Surrogate-model predictions

Formula; System; Method; Remark; Result
diamond cubic Si; complex formed by the Co interstitial and a substitutional N impurity (Co_i–N_Si); ML-estimated HSE; -; association energy (EF = Ev + Eg/2, positive means attraction) 1.22 eV
zinc-blende GaP; complex formed by a Ti dopant on a Ga site and an O dopant on a P site (Ti_Ga–O_P); estimated HSE; shallow levels aren't counted; double acceptor level (−/2−) above Ev 2.23 eV
corundum (Al2O3); complex formed by the N interstitial and a Cl dopant on an O site (N_i–Cl_O); ML-estimated HSE; -; association energy (neutral defects, positive means attraction) 5.14 eV
2H-AlN; complex formed by the Ni interstitial and a Cd dopant on an Al site (Ni_i–Cd_Al); ML-estimated HSE; shallow levels aren't counted; donor level (+/0) below Ec 3.79 eV